Note: every value here is a machine-learned estimate of the named method's result; none was calculated or measured. Some random noise has been added.

In the case of a pair of adjacent defects in Y2O3 (Ia-3) comprising one Al atom in an interstitial position and the In-on-Y substitution, the neutral-pair binding energy from estimated HSE06 is 1.5 eV.
[estimated HSE06] The binding energy (separated minus paired, all defects neutral) for hafnon, HfSiO4 containing Ga occupying one Hf site and Ni occupying one Hf site as nearest neighbours is about 0.71 eV.
When a single Se atom replacing Te as a nearest neighbour of the B interstitial in CdTe (remark: all defects neutral) is treated with estimated HSE06, the pair binding energy is about 0.90 eV.
Our estimated HSE06 estimate of the pair binding energy for a defect pair in orthorhombic Si2N2O with the Zr_N substitutional defect next to substitutional Cl on the O site (remark: all defects neutral) is 4.3 eV.
For the Ni_Be substitutional defect and an interstitial Ru atom side by side in BeO (P63mc), the binding energy (neutral pair relative to its separate neutral parts, positive if bound) at the estimated HSE06 level of theory is 2.8 eV.
Density functional theory with estimated HSE06 puts the binding energy (energy released when two neutral defects form a neutral pair) for a pair of adjacent defects in wurtzite BeO comprising the H interstitial and the Cl interstitial at 4.1 eV.
Applied to the Cr adatom and an adsorbed Ta atom side by side in monolayer MoSe2, estimated HSE06 gives the binding energy (neutral pair relative to its separate neutral parts, positive if bound) as 1.8 eV.
This section concerns Hf on the Ge sublattice and F at a site normally held by O in adjacent positions in the GeO2 (P42/mnm) lattice (remark: all defects neutral), whose binding energy in estimated HSE06 is 0.8 eV.
The pair stabilization energy (energy saved by combining two neutral defects into a neutral complex) obtained with estimated HSE06 for the first-neighbour pair formed by an interstitial Ag atom and the C-on-As substitution in zinc-blende BAs is about 2.4 eV.
According to estimated HSE06, the pairing energy (isolated neutral defects minus neutral pair, positive if bound) for Pd on the Ga sublattice and Cr substituting for Ga in adjacent positions in the zinc-blende GaAs lattice equals 0.7 eV.
Evaluating the complex binding energy (sum of the two neutral formation energies minus that of the neutral pair) for H at a site normally held by O and Se at a site normally held by O in adjacent positions in the θ-Al2O3 lattice with estimated HSE06 gives -0.7 eV.
If estimated HSE06 is used for a defect pair in TiO2 (I41/amd) with Sc at a site normally held by Ti next to an interstitial Co atom, the resulting neutral-pair binding energy (positive when the pair is more stable than its separate neutral parts) is 3.7 eV.
In the estimated HSE06 description of the Pt interstitial directly beside Li at a site normally held by Ga in In0.5Ga0.5As, with In and Ga in alternate (001) planes (the real alloy is mostly random) (remark: all defects neutral), the pairwise binding energy is about 1.60 eV.
Applied to the nearest-neighbour configuration of an interstitial Ni atom and Nb on the Cd sublattice in CdTe, estimated HSE06 gives the neutral-pair binding energy (positive when the pair is more stable than its separate neutral parts) as about 1.40 eV.
Here the pair binding strength (energy by which the neutral pair lies below its separate neutral constituents) for Pt at a site normally held by Ca as a nearest neighbour of one O atom in an interstitial position in CaF2 is given by estimated HSE06 as 6.6 eV.
